# Estimates from a network trained on simulations for real and hypothetical materials (not simulated directly)

Crystal	Theory	Free energy change per solute atom on segregation from the bulk to grain boundaries [eV]
platinum in aluminum at 750 K	ML-r2SCAN meta-GGA	-0.56
antimony in nickel at 450 K	ML-r2SCAN meta-GGA	-0.76
antimony in tungsten at 500 K	ML-r2SCAN meta-GGA	-1.84
tantalum in ruthenium at 800 K	ML-r2SCAN meta-GGA	-0.25
cadmium in copper at 500 K	ML-r2SCAN meta-GGA	-0.51
tantalum in titanium at 400 K	ML-r2SCAN meta-GGA	-0.20
magnesium in ruthenium at 650 K	ML-r2SCAN meta-GGA	-0.57
Cd in Al at 550 K	ML-r2SCAN meta-GGA	-0.38
Y in Ti at 450 K	ML-r2SCAN meta-GGA	-0.28
nickel in molybdenum at 600 K	ML-r2SCAN meta-GGA	-1.22
tellurium in copper at 800 K	ML-r2SCAN meta-GGA	-0.92
arsenic in aluminum at 800 K	ML-r2SCAN meta-GGA	-0.46